Rough figures, taken from calculations and perturbed at random

- diamond cubic Si (Fd-3m), vacancy on the Si sublattice adjacent to an interstitial H atom: approximate HSE06 pair binding energy (v_Si(0) + H_i(-1) → v_Si–H_i(-1)) 2.02 eV
- wurtzite GaN (P63mc), Cd_Ga-Cd_Ga pair: approximate HSE06 binding energy of the complex formed via Cd_Ga(-1) + Cd_Ga(-1) → Cd_Ga–Cd_Ga(-2) -0.57 eV
- monoclinic HfO2 (P21/c), 1NN complex of In on the Hf sublattice with a single Nb atom replacing Hf: approximate HSE06 binding energy (positive if they attract) (In_Hf(-1) + Nb_Hf(0) → In_Hf–Nb_Hf(-1)) 0.51 eV